compound	space group	system	method	result
ErAgSn (10-12) surface	#186	-	ML-RPBE	adsorption energy of OH by RPBE -2.03 eV
ZnLa2GeN4 (010) surface	#31	-	an ML model of the study of adsorption in HSE06+D4 (starting from r²SCAN's structures)	adsorption energy of S by HSE06+D4 -1.32 eV
Sc4PtTe	P21/m	(103) surface	ML-DFT-r2SCAN	adsorption energy of COOH by r2SCAN -3.24 eV
Y2MnBBi (010) surface	#63	-	an ML model of the study of adsorption in HSE06 (starting from r²SCAN's structures)	adsorption energy of HCOO by HSE06 -3.22 eV